Machine-learning estimates, not calculations

{"formula": "2H-AlN", "case": "C occupying one Al site next to Ga at a site normally held by Al", "xc": "estimated HSE06", "pair binding energy for a Fermi level at mid-gap [eV]": 0.04}
{"formula": "monoclinic HfO2", "case": "As_Hf-Ba_Hf pair", "xc": "surrogate HSE06", "binding energy at E_F = mid-gap [eV]": 1.37}
{"formula": "rutile GeO2", "case": "substitutional Sn on the Ge site as a nearest neighbour of substitutional F on the O site", "xc": "surrogate HSE06", "binding energy (positive if they attract) (Fermi level at the valence band's top) [eV]": -0.04}
{"formula": "2H-WS2", "case": "Cl_S-Ge_W pair", "xc": "surrogate HSE06", "binding energy with pair and constituents neutral [eV]": 1.79}
{"formula": "diamond cubic Si", "case": "vacancy of Si next to interstitial Co", "xc": "estimated HSE06", "binding energy (positive if they attract) (Fermi level at the conduction band's bottom) [eV]": 2.01}
{"formula": "4H-SiC", "case": "F_Si-V_C pair", "xc": "surrogate HSE06", "defect-pair binding energy for F_Si(-1) + v_C(0) → F_Si–v_C(-1) [eV]": 3.91}
{"formula": "wurtzite GaN", "case": "complex of a Br_N substitution and P substituting for N", "xc": "ML-HSE06", "Fermi-level-dependent binding energy at the valence band's top [eV]": -0.14}
{"formula": "bixbyite In2O3", "case": "N in place of one O atom beside Ca replacing an In atom", "xc": "ML-predicted HSE06", "binding energy for all-neutral constituents [eV]": 1.44}
{"formula": "alpha-Al2O3", "case": "complex of Ti at a site normally held by Al and Cu at an interstitial site at nearest-neighbour separation", "xc": "ML-estimated HSE06", "energy lowering upon pairing, Ti_Al(+1) + Cu_i(+2) → Ti_Al–Cu_i(+3) [eV]": -0.78}
{"formula": "Hf0.5Zr0.5O2 in hafnia's polar orthorhombic form, with Hf and Zr in alternate (001) planes", "case": "Ag_Hf-Mg_Hf complex", "xc": "estimated HSE06", "binding energy with the Fermi level at mid-gap [eV]": -0.67}
{"formula": "monoclinic Ga2O3", "case": "Cd_Ga-Co_i pair", "xc": "surrogate HSE06", "binding energy (positive if they attract) (between neutral defects) [eV]": 3.88}
{"formula": "β-Si3N4", "case": "vacancy left by a missing N atom and Hf substituting for Si on neighbouring sites", "xc": "ML-HSE06", "energy gain upon Hf_Si(0) + v_N(+1) → Hf_Si–v_N(+1) [eV]": 1.27}
{"formula": "α-SnO", "case": "nearest-neighbour pair of the O_i defect and Ge substituting for Sn", "xc": "estimated HSE06", "binding energy (positive if they attract) (between neutral defects) [eV]": 0.21}
{"formula": "rutile SnO2", "case": "Ge substituting for Sn as a nearest neighbour of Mg occupying one Sn site", "xc": "estimated HSE06", "binding energy (attraction positive) for Ge_Sn(0) + Mg_Sn(0) → Ge_Sn–Mg_Sn(0) [eV]": 0.45}
{"formula": "alpha-quartz SiO2", "case": "nearest-neighbor pair of Na substituting for Si and Hf in place of one Si atom", "xc": "ML-predicted HSE06", "binding energy associated with Hf_Si(0) + Na_Si(0) → Hf_Si–Na_Si(0) [eV]": 1.21}
{"formula": "C", "sg": "Fd-3m", "case": "K_i defect and the H interstitial on neighbouring sites", "xc": "ML-estimated HSE06", "charge-neutral pair binding energy [eV]": 3.41}
{"formula": "ZB GaAs", "case": "complex of an Ag_Ga substitution and a S_As substitution", "xc": "ML-estimated HSE06", "binding energy of the 0 complex [eV]": 0.78}
{"formula": "cubic BN", "case": "Re_B-Li_i complex", "xc": "ML-HSE06", "binding energy, neutral complex from neutral partners [eV]": 2.78}
{"formula": "wurtzite ZnO", "sg": "P63mc", "case": "vacant O site adjacent to one Mo atom in place of a host Zn atom", "xc": "surrogate HSE06", "equilibrium binding energy at mid-gap [eV]": -0.55}
{"formula": "anatase TiO2", "sg": "I41/amd", "case": "complex of C occupying one Ti site and substitutional Al on the Ti site at nearest-neighbour separation", "xc": "ML-estimated HSE06", "neutral binding energy [eV]": 0.52}
{"formula": "hexagonal La2O3", "sg": "P-3m1", "case": "Hf at a La site next to a C atom at an interstitial site", "xc": "ML-predicted HSE06", "binding energy (positive if they attract) (Hf_La(+1) + C_i(0) → Hf_La–C_i(+1)) [eV]": 0.8}
{"formula": "monoclinic ZrO2", "sg": "P21/c", "case": "complex of a F_O substitution and an extra, interstitial N atom", "xc": "surrogate HSE06", "binding energy associated with F_O(+1) + N_i(-2) → F_O–N_i(-1) [eV]": 0.85}